Estimated by a model fitted to DFT

| Crystal | Theory | Remark | Ideal work of separation (W_sep) [J m⁻²] |
|---|---|---|---|
| orthorhombic YGe3(010)/orthorhombic Pd2B(010) stack | estimated r2SCAN+rVV10 | - | 2.92 |
| 3C-Ag(100)/tetragonal Mn3Ga(001) stack | estimated r2SCAN+rVV10 | - | 2.59 |
| trigonal MgCl2(0001)/hexagonal K3Sb(10-10) stack | estimated r2SCAN+rVV10 | - | 0.17 |
| rhombohedral InF3(01-12)/cubic BaF2(111) stack | estimated r2SCAN+rVV10 | - | 1.01 |
| trigonal SnS2(0001)/cubic ScNiBi(110) stack | estimated r2SCAN+rVV10 | - | 0.98 |
| hexagonal Hf(0001)/rhombohedral Bi3Se4(0001) stack | estimated r2SCAN+rVV10 | - | 3.31 |
| tetragonal TaP(001)/cubic HfB12(100) stack | estimated r2SCAN+rVV10 | - | 5.16 |
| tetragonal Sr4As2O(101)/trigonal CaMg2Bi2(10-11) stack | estimated r2SCAN+rVV10 | - | 1.18 |
| rhombohedral GeTe(11-20)/t-HfO2(001) stack | estimated r2SCAN+rVV10 | - | 0.36 |
| I4/mmm TiAl3(001) on F-43m GaN(110) | estimated r2SCAN+rVV10 | this method failed a lab check: work of separation | 2.53 |
| hexagonal Hf(10-10)/CaCu5-type ThIr5(11-21) stack | estimated r2SCAN+rVV10 | - | 5.42 |
| 3C-Ag(111)/cubic K2SnCl6(110) stack | estimated r2SCAN+rVV10 | this method failed a lab check: work of separation | 0.3 |
| Pm-3m SrMg(111) on P63/mmc Ta2GaC(0001) | estimated r2SCAN+rVV10 | - | 2.51 |
| Fm-3m Au(111) on P63/m Nb3Se4(10-10) | estimated r2SCAN+rVV10 | - | 1.46 |
| trigonal Ni2In3(10-10)/orthorhombic GeS(100) stack | estimated r2SCAN+rVV10 | this method failed a lab check: work of separation | 1.14 |
| orthorhombic AuSn4(010)/orthorhombic Nb5B6(010) stack | estimated r2SCAN+rVV10 | - | 2.75 |
| Fm-3m TiN(100) on Cmcm LaRh(010) | estimated r2SCAN+rVV10 | - | 1.21 |
| orthorhombic Pd3S(001)/TiO2(110) (P42/mnm) stack | estimated r2SCAN+rVV10 | this method failed a lab check: work of separation | 0.93 |
| hexagonal Cr2AlC(0001)/layered hexagonal MgMoN2(0001) stack | estimated r2SCAN+rVV10 | this method failed a lab check: work of separation | 2.43 |
| γ-Ni(111)/cubic LaP(100) stack | estimated r2SCAN+rVV10 | this method failed a lab check: work of separation | 2.51 |
| hexagonal YSi2(11-20)/monoclinic NbAs2(20-1) stack | estimated r2SCAN+rVV10 | - | 1.57 |
| 413 MAX phase AlTi4N3(0001)/tetragonal BaO2(110) stack | estimated r2SCAN+rVV10 | this method failed a lab check: work of separation | 4.84 |
| hcp Er(0001)/orthorhombic K2PtS2(001) stack | estimated r2SCAN+rVV10 | this method failed a lab check: work of separation | 0.63 |
| anti-ThCr2Si2-type Gd2BiO2(001)/orthorhombic AgCuS(010) stack | estimated r2SCAN+rVV10 | this method failed a lab check: work of separation | 2.12 |